Neither calculated nor measured, every value below is a machine-learned model's estimate of what the named method would find. Some random noise has been added.

Applied to the nearest-neighbour pair of In substituting for Si and Mn substituting for Si in Si (Fd-3m), ML-HSE06 gives the pair binding energy (neutral charge states, negative if unbound) as 0.38 eV.
Question: For Pt at an interstitial site adjacent to Hf on the Ge sublattice in SiGe (F-43m) (remark: all defects neutral), what is the defect-defect binding energy in ML-HSE06? Answer: 2.7 eV.
ML-HSE06 | germanium containing a single Co interstitial attached to a complex of one vacancy and two B on adjoining lattice sites | trap binding energy (last interstitial only, all species neutral, positive if trapped) | 3.68 eV
In ML-HSE06, the neutral-pair binding energy associated with a pair of adjacent defects in silicon comprising Ti at an interstitial site and Sb on a host lattice site is 0.3 eV.
For interstitial Pd added to a single Se4V defect in germanium, the interstitial detachment energy (cost of moving the added interstitial far from the cluster, all species neutral) expected from ML-HSE06 is 1.02 eV.
This section concerns Pd at an interstitial site trapped by the vacancy-centred Be3V cluster in Si, whose interstitial detachment energy (cost of moving the added interstitial far from the cluster, all species neutral) in ML-HSE06 is 3.04 eV.
The entry for a pair of adjacent defects in silicon comprising the C interstitial and a substitutional In atom records the ML-HSE06 binding energy (cost of moving the two defects far apart, all species neutral) as 1.23 eV.
For Ru on the Ge sublattice directly beside a single C atom replacing Ge in germanium, the pairing energy (isolated neutral defects minus neutral pair, positive if bound) expected from ML-HSE06 is about 0.6 eV.
Our ML-HSE06 estimate of the neutral-pair binding energy (positive when the pair is more stable than its separate neutral parts) for SiGe containing substitutional Cd on the Si site and substitutional Se on the Ge site as nearest neighbours is 2.69 eV.
If you need the pair binding energy (neutral charge states, negative if unbound) for Ge containing a single Co interstitial and one Hf atom in place of a host Ge atom as nearest neighbours, ML-HSE06 gives about 1.14 eV.
The table lists the ML-HSE06 binding energy (drop in energy from two distant neutral defects to one neutral pair) for substitutional Bi on the Si site next to Ca at a site normally held by Si in silicon as 2.00 eV.
The binding energy (cost of moving the two defects far apart, all species neutral) for germanium containing P on a host lattice site and a single Ta interstitial as nearest neighbours, according to ML-HSE06, is about 0.8 eV.
If ML-HSE06 is used for a vacancy whose nearest neighbours include one Sb in germanium with one Pd atom in an interstitial position attached, the resulting interstitial detachment energy (cost of moving the added interstitial far from the cluster, all species neutral) is 3.08 eV.
The ML-HSE06 trapping energy (energy released when the neutral cluster binds one more neutral interstitial) for a vacant site bordered by one In in substitutional positions in Ge (Fd-3m) with an interstitial Nb atom attached is 2.0 eV.
The ML-HSE06 number for the binding energy (drop in energy from two distant neutral defects to one neutral pair) of a complex of one Hf atom in an interstitial position and Ru occupying one Si site at nearest-neighbour separation in SiGe (F-43m) is 1.91 eV.
For the pair binding strength (energy by which the neutral pair lies below its separate neutral constituents) for C at a site normally held by Ge directly beside a single Hf interstitial in germanium, the ML-HSE06 value is 1.0 eV.
The ML-HSE06 functional places the sequential binding energy (energy with which the preformed neutral cluster holds one further neutral interstitial) for the defect in Si made by adding an interstitial Li atom to a dopant-vacancy complex of composition Sb2V at 1.8 eV.
